{"compound": "monoclinic In10Ag11Sn12Se24S16", "space_group": "#12", "method": "ML-r2SCAN+rVV10", "K0 [GPa]": 51}